However they are worded, all statements below give machine-learned estimates of the named method's results, not calculations or measurements. Some random noise has been added.

Modelling the Pd_i-Au_B complex in boron nitride (BN) (F-43m) with estimated HSE06 hybrid DFT, one finds that the binding energy E_b (energy cost of separating the pair) for neutral pair from neutral constituents is 5.21 eV.
The estimated HSE06 hybrid DFT result for the binding energy E_b (positive if bound) for neutral pair from neutral constituents of O on Ge's site next to interstitial Al in zinc-blende SiGe (F-43m, an ordered alloy) is 3.91 eV.
Next is a defect pair of a substitutional tellurium impurity at the sulfur site and a substitutional chlorine impurity at the sulfur site (Te<sub>S</sub>–Cl<sub>S</sub>) in 2H-molybdenum disulfide (P6<sub>3</sub>/mmc), where estimated HSE06 hybrid DFT puts the complex binding energy for neutral defects (isolated defects minus complex) at 0.24 eV.
With exchange and correlation described by estimated r2SCAN meta-GGA, the interface segregation energy for an extra O atom between lattice sites at the boundary between Si(110) and a film of Er3Si5 (remark: an idealized interface) is -0.90 eV.
The table lists the estimated r2SCAN meta-GGA impurity-modified work of separation for Sb(0001) in contact with baddeleyite-structured HfO2(-111) across an interface containing 9.2e14 B atoms per square centimetre (remark: not checked against measurements) as 0.3 J m-2.
Question: For the vacancy-Cr pair (v_Ti–Crᵢ) in rutile TiO₂ (P4₂/mnm, No. 136), what is the binding energy of the complex (isolated defects minus complex) for neutral defects in estimated HSE06 hybrid DFT? Answer: 8.21 eV.
Within the estimated r²SCAN+rVV10 approximation, the relaxed work of separation (cost per unit area of detaching the film, with the impurity on the more favourable face) for the Ta(110)/baddeleyite-structured HfO2(001) junction incorporating 0.95 ML of N (remark: this method failed a lab check: a work of adhesion's change between two substrates) takes the value 1.48 J m-2.
With the estimated HSE06 hybrid DFT functional, the pair binding energy (neutral pair from neutral constituents, positive means attraction) for a complex of a Te substitutional and interstitial N in diamond-cubic Ge (Fd$\bar{3}$m, No. 227) works out to about 1.39 eV.
For an overlayer of Ir(111) on Na2O(111) with a sheet density of 3.8e14 Cl atoms per cm² at the buried interface (remark: this method failed a lab check: a work of adhesion's change between two substrates), the film-substrate work of separation (including relaxation, with the impurity remaining on the surface where it is more stable) at the estimated r²SCAN+rVV10 level of theory is 0.7 J m-2.
For the NbCo2Ga/Si(100) interface with the Zr interstitial (remark: an idealized interface), the estimated r2SCAN meta-GGA segregation energy (best interface site versus semiconductor bulk, negative values favour pile-up) is -4.03 eV.
Estimated r²SCAN+rVV10 puts the impurity-modified work of separation for the Cr(110)/baddeleyite-structured HfO2(-111) boundary decorated with Cl at an areal density of 9.2 nm^-2 (remark: this method failed a lab check: a work of adhesion's change between two substrates) at about 0.55 J m-2.
The predicted dopant segregation energy for a substitutional In atom at the plane of contact between a-Al2O3 and Si(100) (remark: an idealized interface; a learned potential made the glass), using estimated r2SCAN meta-GGA, is 0.3 eV.
Estimated HSE06 hybrid DFT puts the pairing energy (positive means attraction) for neutral defects for the In<sub>C</sub>–O<sub>C</sub> complex in cubic diamond (carbon) at about 6.2 eV.
If you need the pair binding energy for neutral defects (> 0 is attractive) for an As-for-La substitution paired with a vanadium interstitial defect in rhombohedral perovskite lanthanum aluminate, estimated HSE06 hybrid DFT gives 3.9 eV.
What does estimated HSE06 hybrid DFT give for the binding energy E_b (positive = bound) for neutral defects of Al on Si's site next to O on Si's site in diamond cubic Si (Fd-3m)? 1.6 eV.
For reference, the estimated HSE06 hybrid DFT binding energy of the complex (positive if bound) for neutral defects for the F-Li pair (F_Ge–Li_i) in zincblende Si0.5Ge0.5 (an ordered alloy) is about 1.95 eV.
With exchange and correlation described by estimated HSE06 hybrid DFT, the capture energy (drop in energy on adding one neutral interstitial to the neutral cluster) for a single Mn interstitial added to a vacancy decorated with three Al on adjacent substitutional sites in α-Ge is about 2.8 eV.
